| Formula | Symmetry | Functional | Spin polarisation of current [%] |
|---|---|---|---|
| AlCdCu2S4 | I-42m | ML-DFT (r2SCAN) | -49 |
| Co5ZrB2 | Immm | ML-DFT (r2SCAN) | 41 |
| RuCeH5 | Immm | ML-DFT (r2SCAN) | -14 |
| Pd9Mn2Mg | P4/mmm | ML-DFT (r2SCAN) | 17 |
| Pd19Co6Al2Ti3 | I4/mmm | ML-DFT (r2SCAN) | 29 |
| Ir3B | Pbcm | ML-DFT (r2SCAN) | 6 |
| Ag2CrTi3 | P4/mmm | ML-DFT (r2SCAN) | 0 |
| NiIr3Mg4 | I4/mmm | ML-DFT (r2SCAN) | 19 |